| formula | symmetry | method | result |
|---|---|---|---|
| Ga7Zn4Au | C2/m | ML-r2SCAN meta-GGA | resistivity–mean free path product along the best axis 9 ×10⁻¹⁶ Ω m² |
| BiCo$_{2}$Sc$_{5}$ | P4/mmm | ML-r²SCAN+rVV10 | reflectance at 633 nm 48 % |